# Output of a DFT surrogate for real and hypothetical materials (not simulated directly)

At the ML-DFT-r2SCAN level, the (100) CoGd$_3$In$_6$Ru$_6$Zr$_8$ surface (P2$_1$/c, no. 14) shows a vacuum work function of 3.53 eV. At the ML-DFT-r2SCAN level, the (231) ORb$_8$ surface (I4/m, no. 87) shows a vacuum work function of 1.97 eV. At the ML-DFT-r2SCAN level, the (20-21) surface of Ta6Nb2Sn3C6 (P-6m2) shows a vacuum work function of 3.88 eV. According to ML-DFT-r2SCAN, the (331) IrPd$_2$Sc surface (Fm$\bar{3}$m, no. 225) has a vacuum work function of 4.24 eV.